Machine-learning estimates, not calculations

α-cristobalite-structured SiO2 (111)–Bi (0001) interface | ML-r²SCAN+rVV10 (remark: this method failed a lab check: a work of adhesion's change between two substrates) | work of separation: 0.3 J/m²
α-Co2Si (100) grown on orthorhombic perovskite NaMgF3 (001) | ML-r²SCAN+rVV10 (remark: this method failed a lab check: work of separation) | work of separation: 0.9 J/m²
cubic LaSe (100) grown on trigonal MgBe2N2 (0001) | ML-r²SCAN+rVV10 (remark: this method failed a lab check: work of separation) | work of separation: 0.5 J/m²
Fm-3m Ag(100) on P6322 Ni3N(11-21) | ML-r²SCAN+rVV10 | work of separation: 2.6 J/m²